Surrogate-model predictions for materials that may not exist (not calculations).

formula & space group & functional & remark & result \\
\hline
Al₃Y gate electrode on amorphous SiO₂ & - & ML-r²SCAN & a learned potential made the glass & unrelaxed work of separation 1.37 J/m² \\
LaMgNbS3O8 & P212121 & ML-r2SCAN+rVV10 & - & hole mass 5.6 m_e \\
ScPt on ZnO(10-10) & - & ML-r2SCAN with HSE06 band edges & this method failed a lab check & electron barrier -0.26 eV \\
YNi₂(111) (Fd3̄m)/RuAs₂(010) (Pnnm) & - & ML-r2SCAN+rVV10 with HSE06 band edges & this method failed a lab check & electron barrier 0.08 eV \\